ML estimates (not simulated directly)

ML-r2SCAN+rVV10 with HSE06 band edges run on CaPtO₃(010) [Cmcm]/LaAlO₃(011̄2) [R3̄c] interface finished: valence band offset ΔE_v (positive if lower in LaAlO₃) = 0.07 eV